Ac<sub>5</sub>InGaIr<sub>6</sub>Rh<sub>2</sub> in R3m by ML-DFT-r2SCAN → Im ε<sub>inter</sub> at ħω = 1.25 eV 35.4
ZrPdPt in P-3m1 by ML-DFT-r2SCAN → Im ε<sub>inter</sub> at ħω = 1.25 eV 20.5